Formula, Space group, System, Functional, Remark, Result
amorphous Si66La28Sc6 oxynitride with 37% N, -, -, ML-HSE, a learned potential made the glass, predicted energy gap including band tails 4.3 eV
cubic Ir3Ge7(110) deposited on cubic SiC2N4(100), -, -, ML-r2SCAN+rVV10, this method failed a lab check, separation work 1.2 J m-2
Ta3W2Sb, P4/nmm, -, ML-r²SCAN, -, unscreened plasma frequency 3.5 eV
La3HgO(010), Imma, -, ML-r²SCAN, -, work function 2.6 eV
Nb3Ga/InAlAs2(001) Schottky contact, -, -, ML-r²SCAN, -, γ_int 0.4 J m-2
"glassy Ge–Te–Se (4 at.% Ge, 11 at.% Te and 85 at.% Se)", -, -, ML-r2SCAN+rVV10, a learned potential made the glass, ΔEf 0.1 eV atom⁻¹
MnCoB2(021), Pmc21, -, ML-r²SCAN, -, γ_surf 2.3 J m-2
CsSb3O4Cl2, Amm2, -, ML-r²SCAN, -, predicted bandgap energy 2.6 eV
bilayer VPSe4, -, -, ML-r2SCAN+rVV10, this method failed a lab check, interfacial work of separation 0.27 J m-2
Ba2LaGd3S4F8, P21/c, -, ML-r²SCAN, -, static dielectric constant κ 15
"glassy Hf–N–H (73 at.% Hf, 3 at.% N and 24 at.% H, 2.195 g/cc)", -, -, ML-r²SCAN, a learned potential made the glass, ε(0) 16
Re(0001) in contact with BaO-ended BaZrO3(001), -, -, ML-r2SCAN+rVV10 with HSE06 band edges, -, Ec − EF at the interface 1.5 eV
TeO2, P41212, "point defect N(Te), growth conditions giving the lowest defect formation energy", ML-r2SCAN with HSE06 band edges, further charges may be stable, defect formation energy E^f for a mid-gap Fermi level 3.3 eV
AuCu3 on 6H-SiC(000-1), -, -, ML-r2SCAN with HSE06 band edges, this method failed a lab check, Ec − EF at the interface 1.1 eV
rhombohedral RbErS2(0001)/orthorhombic CsS(101) interface, -, -, ML-r2SCAN+rVV10 with HSE06 band edges, 4f levels left out, barrier height for holes going from the film to the substrate 0.0 eV
Cr(100) contact to 1L-SnSe2, -, -, ML-r2SCAN+rVV10, -, work per unit area to rigidly separate the interface 6.8 J m-2
"NbO on Si(111), with segregated H", -, -, ML-r2SCAN with HSE06 band edges, this method failed a lab check, Ec − EF at the interface 0.4 eV
NbSn2(11-21), P6222, -, ML-GGA-PBEsol, -, work function 4.3 eV
La8ZnCuNiBi3Se6, R3m, -, ML-HSE, -, predicted bandgap energy 0.2 eV
"glassy Ge–Te–Se (9 at.% Ge, 13 at.% Te and 78 at.% Se)", -, -, an ML model of a learned potential, -, density 4.3 g/cm³
Cd8Bi2Te5Se2S4(100), Fdd2, from the bulk band edges, ML-r2SCAN+rVV10, -, ionization potential 5.4 eV
"junction between LaScxLu1−xO3 (x = 0.75) and CaSnO3, strained to SrZrO3 (001)", -, -, an ML model of a dielectric-dependent hybrid + SOC, this method failed a lab check, barrier height for holes going from the first layer to the second layer 0.9 eV
CrRuF6, R-3, -, ML-r²SCAN, -, hole effective mass 9 m₀
largely disordered HfPb deposited on a-Al2O3, -, -, ML-r²SCAN, a learned potential made the glass, unrelaxed Wad 1.5 J m-2